Values estimated by a neural network for real and hypothetical materials (not first-principles results):

[ML-r2SCAN+SOC] orthorhombic RbRh(WO4)2 (space group Pccn): conduction spin splitting = 0.0 meV
[ML-r2SCAN] LaRuIrP2 (space group Pm-3n): universal anisotropy index = 1.71
[ML-r2SCAN] Lu4IrPd2 (space group R-3m): lowest plasma frequency = 3.58 eV
[ML-r2SCAN+rVV10] rhombohedral Ce8Bi3Te4Se (space group R-3m): sunlight absorbed by an opaque piece = 65.0 %
[ML-r2SCAN+rVV10] monoclinic Gd2ZnO4 (space group C2/m): isochoric specific heat at 298 K = 0.320 J/(g K)
[ML-r2SCAN] trigonal BaIn2Sn2 (space group P-3m1): hydrostatic bulk modulus = 37 GPa
[ML-r2SCAN] monoclinic RbYSiS4 (space group P21): strongest infrared line's intensity = 460 km/mol
[ML-r2SCAN] monoclinic YNiH5 (space group C2/c): states at the Fermi level = 0.093 per eV per atom